Surrogate-model predictions

Within ML-predicted r²SCAN+rVV10, Pm-3m TiRu(100) on P21 HfZrO4(001) [ferroelectric hafnia (100)] (remark: this method failed a lab check: work of separation) is found to have a W_sep of 2.61 J m⁻².

Nb3Si2(100) grown on TiSi(110) was studied in ML-predicted r²SCAN+rVV10, where its W_sep equals 3.65 J m⁻².